Machine-learning estimates, not calculations

4H-SiC in P63mc, Pt on C's site next to interstitial Be by estimated HSE06 => pair binding energy at total charge 0 2.15 eV
SnO2, Nb atom at an interstitial site, q = +2, rutile by ML-r2SCAN => diffusion barrier 1.44 eV
α-Al2O3, Re_Al–V_Al complex [-4] by ML-r2SCAN => long-range migration barrier 2.66 eV
β-Ga2O3, B-on-Ga substitution directly beside one C atom in place of a host Ga atom by surrogate HSE06 => binding energy (positive if they attract) (B_Ga(+1) + C_Ga(+2) → B_Ga–C_Ga(+3)) 0.35 eV
HfZrO4 in Pc, Zn substituting for Hf and C at a site normally held by O side by side, an ordered alloy by estimated HSE06 => binding energy for E_F pinned at mid-gap 3.5 eV
zinc-blende ZnS in F-43m, Ag_Zn-Si_S pair by estimated HSE06 => binding energy at E_F = mid-gap 0.43 eV
monoclinic HfO2, interstitial N atom, q = -3 by ML-estimated r2SCAN => long-range migration barrier 2.35 eV
rock-salt MgO, Lu_Mg-Sc_Mg complex by ML-predicted HSE06 => binding energy associated with Lu_Mg(+1) + Sc_Mg(0) → Lu_Mg–Sc_Mg(+1) 0.18 eV
SiGe, ordered as zinc blende (the real alloy is random), complex of a C atom occupying a Si site and Pd substituting for Ge by ML-HSE06 => equilibrium binding energy at the conduction band's bottom 0.3 eV
fluorite CaF2, one Co atom in an interstitial position and one Ge atom in place of a host Ca atom side by side by ML-HSE06 => association energy for Ge_Ca(-2) + Co_i(0) → Ge_Ca–Co_i(-2) 1.86 eV
monoclinic ZrO2, Nb_Zr substitutional defect and W on the Zr sublattice on neighbouring sites by estimated HSE06 => binding energy of the neutral pair 0.09 eV
2H-WSe2, interstitial Mn complexed with interstitial vanadium by ML-estimated hybrid DFT (HSE06) => binding energy (positive if they attract) (between neutral defects) 0.98 eV
wurtzite AlN in P63mc, single Te atom replacing N next to a single Cd atom replacing Al by surrogate HSE06 (remark: shallow levels aren't counted) => energy of the +3/+2 transition above the valence band top 0.38 eV
zinc-blende GaAs in F-43m, B on Ga's site next to Y on Ga's site by ML-predicted HSE06 => binding energy (positive if they attract) (Fermi level at the conduction band's bottom) 0.18 eV
Y2O3 in Ia-3, migration of interstitial barium, bixbyite, charge +2 by ML-predicted r2SCAN => kinetic barrier to long-range diffusion 1.85 eV
silicon, interstitial Na next to interstitial O by ML-predicted HSE06 => complex binding energy, Na_i(+1) + O_i(0) → Na_i–O_i(+1) 0.35 eV
BeO in P63mc, interstitially diffusing Pd in charge state 0, wurtzite by ML-r2SCAN => kinetic barrier to long-range diffusion 0.77 eV
C in Fd-3m, As occupying one C site paired with an interstitial Co atom at nearest-neighbour distance by ML-predicted HSE06 => charge-neutral pair binding energy 2.36 eV
GeO2 in P42/mnm, Co interstitial in charge state +1, rutile by ML-HSE06 => migration barrier 0.57 eV
crystalline InGaZnO4, with Ga and Zn ordered in rows, Be_In-Fe_Ga complex by estimated HSE06 => charge-conserving binding energy for Be_In(0) + Fe_Ga(0) → Be_In–Fe_Ga(0) 0.27 eV
Al in Fm-3m, F on Al moving with a neighbouring V_Al, fcc by estimated r2SCAN => kinetic barrier to long-range diffusion 0.79 eV
wurtzite GaN, Be_i interstitial beside a vacant N site by ML-estimated HSE06 => neutral binding energy 2.69 eV
α-quartz SiO2, one O atom in an interstitial position paired with the Zn-on-Si substitution at nearest-neighbour distance by ML-predicted HSE06 => binding energy (positive if they attract) (Zn_Si(-2) + O_i(-2) → Zn_Si–O_i(-4)) -2.33 eV
hexagonal La2O3, S in place of one O atom beside O at a La site by estimated HSE06 (remark: shallow levels aren't counted) => position of the -4/-5 level above the VBM 4.43 eV